Calculated results with some random noise added

{"compound": "β-Ga2O3", "system": "one O atom in an interstitial position and the In-on-Ga substitution side by side", "method": "approximate HSE06", "binding energy (positive if they attract) (In_Ga(0) + O_i(-2) → In_Ga–O_i(-2)) [eV]": 0.22}
{"compound": "diamond (C)", "system": "1NN complex of Sn on the C sublattice with P on the C sublattice", "method": "approximate HSE06", "binding energy, neutral complex from neutral partners [eV]": -1.61}
{"compound": "monoclinic ZrO2", "system": "La_Zr-Ti_Zr complex", "method": "approximate HSE06", "remark": "the host may rearrange around La_Zr–Ti_Zr(+2); the host may rearrange around La_Zr(+1)", "binding energy associated with La_Zr(+1) + Ti_Zr(+1) → La_Zr–Ti_Zr(+2) [eV]": 0.62}
{"compound": "fluorite-type NiSi2", "system": "Ti_Ni + V_Ni complex", "method": "approximate r2SCAN", "remark": "In r2SCAN the search met a form with two or more host atoms on other elements' sites, 1.3 eV under the path's top; The r2SCAN search in 96 sites also met a path whose top is at only about 2.2 eV", "migration enthalpy (at least along [1 0 1]) [eV]": 2.58}
{"compound": "crystalline InGaZnO4, with Ga and Zn ordered in rows", "system": "Li atom occupying a Zn site next to Sn replacing a Ga atom", "method": "approximate HSE06", "pair binding energy for a Fermi level at the valence band's top [eV]": 0.15}
{"compound": "rutile TiO2", "system": "-6 state of Mg on Ti moving with a neighbouring V_Ti", "method": "approximate r2SCAN", "remark": "1 of the search's elastic bands or relaxations gave no result, which could hide a lower path; The guest and the vacancy have formal charges of one sign, so they may repel, and be kept together only by the definition", "activation energy for migration (in all three dimensions) [eV]": 1.49}
{"compound": "monoclinic HfO2", "space_group": "P21/c", "system": "nearest-neighbor pair of a vacant oxygen site and fluorine at an oxygen site", "method": "approximate HSE06", "binding energy (positive if they attract) (F_O(0) + v_O(-1) → F_O–v_O(-1)) [eV]": 0.26}
{"compound": "zinc-blende AlAs", "system": "V_Al defect and Be on the Al sublattice on neighbouring sites", "method": "approximate HSE06", "remark": "Be_Al–v_Al can rearrange into a lower defect", "-3/-4 charge-state transition energy above the VBM [eV]": 2.12}
{"compound": "alpha-Al2O3", "system": "hafnium at an aluminum site next to substitutional hafnium on the aluminum sublattice", "method": "approximate HSE06", "binding energy evaluated at the valence band's top [eV]": -0.06}
{"compound": "hafnon, HfSiO4", "system": "nearest-neighbor pair of yttrium in place of one hafnium atom and a fluorine atom occupying an oxygen site", "method": "approximate HSE06", "remark": "the host may rearrange around F_O–Y_Hf(-2); the host may rearrange around F_O(-1)", "binding energy (positive if they attract) (F_O(-1) + Y_Hf(-1) → F_O–Y_Hf(-2)) [eV]": -0.31}
{"compound": "tetragonal SrTiO3", "system": "Nb substituting for Ti and one Mg atom in place of a host Ti atom on neighbouring sites", "method": "approximate HSE06", "remark": "sensitive to the host's soft mode; the perfect host can distort, which the reference lacks; the host may rearrange around Mg_Ti(0)", "neutral complex dissociation energy [eV]": 2.73}
{"compound": "3C-SiC", "system": "B on Si's site next to C on Si's site", "method": "approximate HSE06", "energy gain upon B_Si(0) + C_Si(0) → B_Si–C_Si(0) [eV]": 0.42}